Machine-learning estimates, not calculations

SiC (F-43m), Co migration by the interstitial mechanism, 3C, charge +2 | ML-DFT-HSE06 | migration barrier: 2.59 eV